Machine-learning estimates, not calculations

[ML-estimated HSE06] low quartz (silica), complex of a Mg dopant on a Si site and a Nb dopant on a Si site: association energy for Mg_Si[0] + Nb_Si[+] ⇌ (Mg_Si–Nb_Si)[+] (positive if bound) = 1.66 eV
[ML-estimated HSE06] α-alumina [R-3c, rhombohedral], complex of interstitial Ni and an O self-interstitial: association energy for Ni_i[0] + O_i[0] ⇌ (Ni_i–O_i)[0] (positive if bound) = 1.77 eV
[surrogate HSE06] HfO2 [Pca21], Ca on Hf's site next to Sc on Hf's site: association energy for Ca_Hf[0] + Sc_Hf[0] ⇌ (Ca_Hf–Sc_Hf)[0] (positive if bound) = 0.75 eV
[estimated HSE06] zinc blende gallium arsenide [F-43m, cubic], complex of a Ge dopant on a Ga site and a Sn dopant on a Ga site: association energy for EF = Ev + Eg/2 (positive if bound) = -0.28 eV